Estimated by a model fitted to DFT

At the ML-predicted r2SCAN+rVV10 level, MgSb2O6(100) covered by Sr2Nb5O9(001) (remark: this method failed a lab check: work of separation) shows a work of separation (WoS) of 2.03 J/m^2.

At the ML-predicted r2SCAN+rVV10 level, a Cd(0001) coating on WC-ended W2C(110) (ζ-Fe2N type) (remark: this method has passed no lab check, and failed one on pairs that react) shows an interfacial cleavage energy of 2.05 J/m^2.

According to ML-predicted r2SCAN+rVV10, KCl(100) covered by BeO(10-10) has a work of separation (WoS) of 0.6 J/m^2.

According to ML-predicted r2SCAN+rVV10, Pm-3m NbO(110) on Fm-3m RbI(110) (remark: this method failed a lab check: work of separation) has a work of separation (WoS) of 0.54 J/m^2.

At the ML-predicted r2SCAN+rVV10 level, Ba2ZrO4(110) covered by PbSe(110) shows a work of separation (WoS) of 0.81 J/m^2.

According to ML-predicted r2SCAN+rVV10, Fm-3m CoSi2(111) on P63/mmc NiSb(10-11) has a work of separation (WoS) of 2.62 J/m^2.

At the ML-predicted r2SCAN+rVV10 level, SiS2(100) covered by Cu3Sn(100) (remark: this method failed a lab check: work of separation) shows a work of separation (WoS) of 0.23 J/m^2.

According to ML-predicted r2SCAN+rVV10, a Fe(110) coating on ZrO2(110) (polar orthorhombic hafnia structure) (remark: this method failed a lab check: a work of adhesion's change between two substrates) has an interfacial cleavage energy of 2.13 J/m^2.

At the ML-predicted r2SCAN+rVV10 level, Ho(10-11) covered by Zr3AlN(001) shows a work of separation (WoS) of 2.65 J/m^2.

According to ML-predicted r2SCAN+rVV10, a Pt(111) coating on Ta2C(01−11) (anti-CdI2 type) (remark: this method has passed no lab check, and failed one on pairs that react) has an interfacial cleavage energy of 4.69 J/m^2.

According to ML-predicted r2SCAN+rVV10, monoclinic MoO2(100) covered by NbAs(001) has a work of separation (WoS) of 3.16 J/m^2.

According to ML-predicted r2SCAN+rVV10, Fm-3m Ir2P(100) on I4/mcm Mo2B(101) has a work of separation (WoS) of 5.9 J/m^2.

At the ML-predicted r2SCAN+rVV10 level, Ni3S2(01-12) covered by Li(110) shows a work of separation (WoS) of 2.09 J/m^2.

According to ML-predicted r2SCAN+rVV10, Pnma Ni2Si(100) on Fdd2 Y3Ge5(010) has a work of separation (WoS) of 2.83 J/m^2.

At the ML-predicted r2SCAN+rVV10 level, P-3m1 Ta2C(10-10) on Fm-3m PaN(111) shows a work of separation (WoS) of 5.03 J/m^2.

At the ML-predicted r2SCAN+rVV10 level, Fm-3m Rh(100) on Im-3m Nb(110) shows a work of separation (WoS) of 6.15 J/m^2.

According to ML-predicted r2SCAN+rVV10, NbSe2(0001) covered by InTe(111) has a work of separation (WoS) of 0.7 J/m^2.

At the ML-predicted r2SCAN+rVV10 level, PaAs2(001) covered by PrCd(100) shows a work of separation (WoS) of 2.17 J/m^2.

At the ML-predicted r2SCAN+rVV10 level, Ca2PI(10-14) covered by Ni3Sn4(001) (remark: this method failed a lab check: work of separation) shows a work of separation (WoS) of 0.95 J/m^2.

According to ML-predicted r2SCAN+rVV10, a W(110) coating on TiSi2(001) (C49 structure) (remark: this method has passed no lab check, and failed one on pairs that react) has an interfacial cleavage energy of 4.26 J/m^2.

At the ML-predicted r2SCAN+rVV10 level, a La(111) coating on TiO2(100) (rutile structure) (remark: this method failed a lab check: a work of adhesion's change between two substrates) shows an interfacial cleavage energy of 2.06 J/m^2.

At the ML-predicted r2SCAN+rVV10 level, Ge(100) covered by Pd(111) (remark: this method failed a lab check: work of separation) shows a work of separation (WoS) of 3.16 J/m^2.

At the ML-predicted r2SCAN+rVV10 level, ZnF2(101) covered by Li2O(111) shows a work of separation (WoS) of 0.64 J/m^2.

According to ML-predicted r2SCAN+rVV10, Rb2Se3(010) covered by PrCd(110) (remark: this method failed a lab check: work of separation) has a work of separation (WoS) of 1.39 J/m^2.